Predictions of a model fitted to DFT for possibly hypothetical materials.

Q: What does ML-r2SCAN+D4 give for the neutral sulfur vacancy (V_S) in Al₆Bi₂Se₁₁S (C2/m) (S-rich conditions)?
A: The defect formation energy is 3.0 eV.

Q: What does ML-r²SCAN give for a neutral Ti vacancy in Ti4SiC2 (Cmcm) (Ti-rich)?
A: The defect formation energy is 4.1 eV.

Q: What does ML-r²SCAN give for a neutral Ir vacancy in FeIr3 (Pm-3m) (Ir-rich)?
A: The defect formation energy is 1.8 eV.

Q: What does ML-r²SCAN give for the neutral platinum vacancy (V_Pt) in RuPt₅ (P4/mmm) (Pt-rich conditions)?
A: The defect formation energy is 0.8 eV.

Task: estimate the ML-r²SCAN result for the neutral iridium vacancy (V_Ir) in TaIr₅Si (P4/mmm) (Ir-rich conditions).
Answer: defect formation energy 2.2 eV

Task: estimate the ML-r²SCAN result for a neutral La vacancy in La2(CS3)3 (I213) (La-rich).
Answer: defect formation energy 9.1 eV

Task: estimate the ML-r²SCAN result for a neutral Ga vacancy in WGaGeSi (I4/mmm) (Ga-rich).
Answer: defect formation energy 0.9 eV

Task: estimate the ML-r²SCAN result for a neutral N vacancy in LiHfScMoN2 (P63/mmc) (N-rich).
Answer: defect formation energy 4.1 eV

Task: estimate the ML-r²SCAN result for the neutral oxygen vacancy (V_O) in SrMg₂O₃ (Immm) (O-rich conditions).
Answer: defect formation energy 6.8 eV

Task: estimate the ML-r2SCAN+rVV10 result for the neutral bismuth vacancy (V_Bi) in CdBiRu (P1) (Bi-rich conditions).
Answer: defect formation energy 1.9 eV

Q: What does ML-r²SCAN give for a neutral Th vacancy in ThFe12 (I4/mmm) (Th-rich)?
A: The defect formation energy is 4.3 eV.

Q: What does ML-r²SCAN give for the neutral gallium vacancy (V_Ga) in SrIrGa (P-62m) (Ga-rich conditions)?
A: The defect formation energy is 1.9 eV.

Q: What does ML-r2SCAN+U give for the neutral oxygen vacancy (V_O) in Bi₄FeAl₇O₁₈ (P2) (O-rich conditions)?
A: The defect formation energy is 4.6 eV.

Q: What does ML-r²SCAN give for the neutral oxygen vacancy (V_O) in ZrRu₂O₅ (Pnma) (O-rich conditions)?
A: The defect formation energy is 3.8 eV.

Q: What does ML-HSE06+D3 give for the neutral sulfur vacancy (V_S) in Bi₂ZnS₄ (R-3m) (S-rich conditions)?
A: The defect formation energy is 1.7 eV.

Q: What does ML-r²SCAN give for a neutral In vacancy in Fe4IrIn (F-43m) (In-rich)?
A: The defect formation energy is 1.8 eV.